Surrogate-model predictions

With ML-r2SCAN+rVV10, we obtain for TbN(100) (Fm3̄m)/Rb₂O(111) (Fm3̄m) a work of interfacial separation of 0.43 J/m2.
With ML-r2SCAN+rVV10, we obtain for R-3m Sb(01-15) on Immm Li2PdO2(001) (remark: this method failed a lab check: work of separation) a work of interfacial separation of 0.3 J/m2.
Calculations on ScB₂(112̄0) (P6/mmm)/ScRh₃(110) (Pm3̄m) with ML-r2SCAN+rVV10 yield a work of interfacial separation of 4.95 J/m2.
Calculations on NdHg(100) (Pm3̄m)/Ag₃Sn(001) (Pmmn) with ML-r2SCAN+rVV10 yield a work of interfacial separation of 2.05 J/m2.
With ML-r2SCAN+rVV10, we obtain for Zr(0001) on HfO2(101) (tetragonal zirconia structure) (remark: this method failed a lab check: a work of adhesion's change between two substrates) a work of separation (WoS) of 2.13 J/m2.
With ML-r2SCAN+rVV10, we obtain for NdTe(100) (Fm3̄m)/MgAu(110) (Pm3̄m) a work of interfacial separation of 1 J/m2.
Calculations on TaMoN(001) (P4/nmm)/ScPdSb(110) (F4̄3m) with ML-r2SCAN+rVV10 (remark: this method failed a lab check: work of separation) yield a work of interfacial separation of 1.64 J/m2.
Calculations on Mo₂N(100) (I4₁/amd)/ZrTe(112̄0) (P6̄m2) with ML-r2SCAN+rVV10 yield a work of interfacial separation of 2.05 J/m2.
With ML-r2SCAN+rVV10, we obtain for Nb(110) (Im3̄m)/FeNi₃(100) (Pm3̄m) a work of interfacial separation of 5.14 J/m2.
With ML-r2SCAN+rVV10, we obtain for P-6m2 TaN(10-11) on P6322 Ni3N(0001) a work of interfacial separation of 5.15 J/m2.
Calculations on Ti₃AlC₂(0001) (P6₃/mmc)/GaGeTe(0001) (R3̄m) with ML-r2SCAN+rVV10 (remark: this method failed a lab check: work of separation) yield a work of interfacial separation of 1.62 J/m2.
Calculations on Im-3m W(111) on P-31m CaSb2O6(11-20) with ML-r2SCAN+rVV10 (remark: this method failed a lab check: work of separation) yield a work of interfacial separation of 3.68 J/m2.
With ML-r2SCAN+rVV10, we obtain for CrSb(101̄0) (P6₃/mmc)/Ti₅Se₄(110) (I4/m) a work of interfacial separation of 0.77 J/m2.
With ML-r2SCAN+rVV10, we obtain for Ta(100) (Im3̄m)/BN(0001) (P6₃/mmc) (remark: this method failed a lab check: work of separation) a work of interfacial separation of 0.77 J/m2.
With ML-r2SCAN+rVV10, we obtain for Sr(101̄1) (P6₃/mmc)/ScSe(100) (Fm3̄m) a work of interfacial separation of 0.91 J/m2.
Calculations on Y(0001) bonded to TiSi(210) (FeB structure) with ML-r2SCAN+rVV10 (remark: this method has passed no lab check, and failed one on pairs that react) yield a work of separation (WoS) of 2.55 J/m2.
Calculations on IrSi(011) (Pnma)/GaGeTe(0001) (R3̄m) with ML-r2SCAN+rVV10 (remark: this method failed a lab check: work of separation) yield a work of interfacial separation of 0.52 J/m2.
Calculations on NaAlF₄(010) (Cmcm)/Cu₂ZnSnS₄(100) (I4̄) with ML-r2SCAN+rVV10 yield a work of interfacial separation of 0.18 J/m2.
Calculations on YCu₅(0001) (P6/mmm)/SrPd₂(111) (Fd3̄m) with ML-r2SCAN+rVV10 yield a work of interfacial separation of 2.35 J/m2.
With ML-r2SCAN+rVV10, we obtain for I4/mmm In(101) on Fm-3m Ni(100) a work of interfacial separation of 3.08 J/m2.
With ML-r2SCAN+rVV10, we obtain for CsCl(110) (Pm3̄m)/PbS(100) (Fm3̄m) a work of interfacial separation of 0.29 J/m2.
Calculations on TcP₃(100) (Pnma)/Ca₄As₂O(001) (I4/mmm) with ML-r2SCAN+rVV10 yield a work of interfacial separation of 0.87 J/m2.
With ML-r2SCAN+rVV10, we obtain for ZrSi(001) (Cmcm)/TaIr₃(100) (Pm3̄m) a work of interfacial separation of 4.93 J/m2.
With ML-r2SCAN+rVV10, we obtain for TiGe₂(001) (Fddd)/ScPd₃(111) (Pm3̄m) a work of interfacial separation of 3.24 J/m2.
Calculations on Cmcm ZrGe2(001) on I4/mmm In(110) with ML-r2SCAN+rVV10 yield a work of interfacial separation of 1.3 J/m2.
With ML-r2SCAN+rVV10, we obtain for P63/mmc Hf(0001) on R3m CsGeI3(11-20) (remark: this method failed a lab check: work of separation) a work of interfacial separation of 1.82 J/m2.
With ML-r2SCAN+rVV10, we obtain for NdB₆(111) (Pm3̄m)/ScAl₃(100) (Pm3̄m) a work of interfacial separation of 1.96 J/m2.
With ML-r2SCAN+rVV10, we obtain for Fm-3m BaTe(100) on P42/nmc HfO2(100) a work of interfacial separation of 0.58 J/m2.
With ML-r2SCAN+rVV10, we obtain for Ir₃Si₄(100) (Pnma)/MoB₂(011̄2) (R3̄m) a work of interfacial separation of 3.67 J/m2.
Calculations on NiSi₂(111) (Fm3̄m)/TaSi₂(101̄0) (P6₄22) with ML-r2SCAN+rVV10 yield a work of interfacial separation of 2.77 J/m2.
With ML-r2SCAN+rVV10, we obtain for ScB₁₂(111) (Fm3̄m)/Er(0001) (P6₃/mmc) a work of interfacial separation of 5.02 J/m2.
With ML-r2SCAN+rVV10, we obtain for Nb₆C₅(111̄) (C2/m)/K₂UO₄(001) (I4/mmm) (remark: this method failed a lab check: work of separation) a work of interfacial separation of 1.4 J/m2.